{"formula": "fcc palladium", "case": "dilute limit of Mn doping", "xc": "ML-DFT-r2SCAN", "E_sol relative to the pure solute element [eV]": -1.6}
{"formula": "Ca7ZrGa2Sn14Pt14", "sg": "P4/mbm", "xc": "ML-DFT-r2SCAN", "plasma frequency [eV]": 3.4}
{"formula": "Y6MnCr3Ge3", "sg": "Amm2", "xc": "ML-DFT-r2SCAN", "shear modulus [GPa]": 44}
{"formula": "Sr5In2As", "sg": "I4/mcm", "case": "neutral missing As atom (v_As), As-rich", "xc": "ML-DFT-r2SCAN", "energy of formation [eV]": 3.6}
{"formula": "C11H9N5S", "sg": "P-1", "xc": "ML-DFT-HSE06", "predicted bandgap energy [eV]": 3.4}
{"formula": "Rb6MgAs2Te", "sg": "R-3m", "xc": "ML-r2SCAN+rVV10", "predicted bandgap energy [eV]": 0.9}
{"formula": "hexagonal Ti (0001) contact to orthorhombic V2MoO8 (010)", "xc": "ML-r2SCAN+rVV10 with HSE06 band edges", "remark": "this method failed a lab check", "electron barrier height [eV]": -0.2}
{"formula": "Zn2NBr", "sg": "Pna21", "xc": "ML-DFT-HSE06", "electronic dielectric constant": 4.5}
{"formula": "BeCu3Al4", "sg": "C2/m", "xc": "ML-DFT-r2SCAN", "bulk elastic modulus [GPa]": 120}
{"formula": "Ca3SbN", "sg": "Pnma", "xc": "ML-DFT-HSE06", "electronic dielectric constant": 7.9}
{"formula": "RhPb2/InGaP2 (001)", "xc": "ML-DFT-r2SCAN", "areal energy density of the interface [J/m²]": 0.5}
{"formula": "amorphous Zr64Nb20P8Si8", "xc": "ML-DFT-r2SCAN", "remark": "a learned potential made the glass; the modulus is about 15% above a fully relaxed glass's", "tensile modulus [GPa]": 101}
{"formula": "Fm-3m Ir(100) on C2/m AlNbO4(110)", "xc": "ML-r2SCAN+rVV10 with HSE06 band edges", "remark": "this method failed a lab check", "electron barrier height [eV]": 1.7}
{"formula": "Tm2IrGa3", "sg": "Cm", "xc": "ML-DFT-r2SCAN", "ΔHf [eV/atom]": -0.8}
{"formula": "Na3ZrCo15W2O19(0001)", "sg": "P6_3/mmc", "xc": "ML-r2SCAN+rVV10", "surface energy γ [J/m²]": 1.2}
{"formula": "amorphous La0.7Mg0.3O1.35/4H-SiC", "xc": "ML-r2SCAN with hybrid band edges", "remark": "a learned potential made the glass; this method failed a lab check", "electron barrier height [eV]": 0.2}
{"formula": "Sr3GeSe4", "sg": "Pmm2", "xc": "ML-r2SCAN and r2SCAN+rVV10", "electronic dielectric constant": 6.8}
{"formula": "Ca3Au on GaAs(001)", "xc": "ML-r2SCAN with HSE06 band edges", "remark": "this method failed a lab check", "electron barrier height [eV]": 0.2}
{"formula": "C6H13Cl2NO", "sg": "P-4", "xc": "ML-DFT-r2SCAN", "bulk elastic modulus [GPa]": 12}
{"formula": "CaSrSi2O6", "sg": "C2/c", "xc": "ML-PBEsol+U", "static k value": 8}
{"formula": "Bi2Ge3Te6", "sg": "Cm", "xc": "ML-r2SCAN+rVV10", "hole eff. mass [m_e]": 0.23}
{"formula": "glassy Si0.71B0.21Hf0.08O1.895", "xc": "ML-r2SCAN+rVV10", "remark": "a learned potential made the glass", "ΔE_form [eV/atom]": -2.9}
{"formula": "La4ZnSe2S(121)", "sg": "P2/m", "xc": "ML-r2SCAN+rVV10", "vacuum work function [eV]": 2.8}
{"formula": "Sc2O(SO4)2", "sg": "P-1", "xc": "ML-DFT-r2SCAN", "hole eff. mass [m_e]": 11}
{"formula": "CsMnP", "sg": "P4/nmm", "xc": "ML-DFT-HSE06", "predicted bandgap energy [eV]": 1.6}
{"formula": "amorphous (SrO)0.43(SiO2)0.407(Al2O3)0.116(Y2O3)0.047", "xc": "an ML model of a learned potential", "mass density (ρ) [g/cc]": 3.6}
{"formula": "Ba5Mn5S13", "sg": "P-1", "xc": "ML-r2SCAN+U", "electron effective mass [m_e]": 3}
{"formula": "BaAl2Sb2O7", "sg": "R32", "case": "La-on-Ba substitution (La_Ba), under the most favorable growth conditions for the defect", "xc": "ML-r2SCAN with HSE06 band edges", "remark": "further charges may be stable", "ΔHf (EF = E_VBM + Eg/2) [eV]": 1.0}
{"formula": "CaSi/AlSb (001)", "xc": "ML-DFT-r2SCAN", "areal energy density of the interface [J/m²]": -0.2}
{"formula": "Y4AgSe2S", "sg": "P2/m", "case": "(201) surface", "xc": "ML-DFT-r2SCAN", "surface energy γ [J/m²]": 0.7}
{"formula": "cubic KCl (110) on top of cubic Cs2PtCl6 (110)", "xc": "ML-r2SCAN+rVV10", "remark": "this method failed a lab check", "work of separation [J/m²]": 0.2}
{"formula": "Sr7Hf8VF48", "sg": "R-3", "xc": "ML-PBE0", "ΔHf [eV/atom]": -3.9}